Compound & Symmetry & System & Theory & Result \\
\hline
Ta2CSe2 & R-3m & (10-17) surface & ML-BEEF-vdW, on RPBE's structures & adsorption energy of H by BEEF-vdW 0.11 eV \\
Y$_2$SbRu & Cmcm & (041) face & an ML model of the study of adsorption in HSE06+D4 (starting from r2SCAN's structures) & adsorption energy of O by HSE06+D4 -2.40 eV \\
Al$_5$Rh$_6$Hf & Cmmm & (111) face & ML-RPBE & adsorption energy of S by RPBE -1.64 eV \\
PdRu$_2$La$_3$ & P4/mmm & (001) face & an ML model of the study of adsorption in HSE06 (starting from r2SCAN's structures) & adsorption energy of H by HSE06 -0.72 eV \\
Al$_2$Pt$_8$Si & Cmmm & (010) face & ML-RPBE & adsorption energy of C by RPBE 2.87 eV \\
NiHf$_4$N$_2$ & Cmcm & (010) face & ML-RPBE & adsorption energy of N by RPBE -2.29 eV \\
MgY$_{12}$N$_5$ & Immm & (010) face & ML-r2SCAN meta-GGA & adsorption energy of H by r2SCAN -1.20 eV \\
W$_4$ZrHfCs$_2$O$_{16}$ & P$\bar{1}$ & (001) face & ML-RPBE & adsorption energy of CO by RPBE -0.14 eV \\
FeMg & P4/mmm & (101) surface & ML-RPBE & adsorption energy of H by RPBE -0.50 eV \\
RhIr3ZnB3 & Pmmm & (100) surface & ML-RPBE & adsorption energy of H by RPBE -0.36 eV \\
ZnPt3Bi2 & C2/m & (100) surface & ML-r2SCAN meta-GGA & adsorption energy of O by r2SCAN 1.41 eV \\
Rh$_4$Al$_2$MnMg & Fm$\bar{3}$m & (110) face & ML-RPBE & adsorption energy of H by RPBE -0.53 eV \\
RuCo6Al3 & P21/m & (10-2) surface & ML-RPBE & adsorption energy of O by RPBE -0.38 eV \\
Li$_4$Pt$_3$Ir & P2/m & (001) face & ML-RPBE & adsorption energy of CH3 by RPBE 0.67 eV \\
Nb$_5$CSe$_4$ & I4/m & (001) face & an ML model of the study of adsorption in HSE06+D4 (starting from r2SCAN's structures) & adsorption energy of N by HSE06+D4 -0.04 eV \\
Cu$_3$Ni$_3$Ti$_2$ & R32 & (10$\bar{1}$0) face & ML-BEEF-vdW, on RPBE's structures & adsorption energy of Cl by BEEF-vdW -2.18 eV \\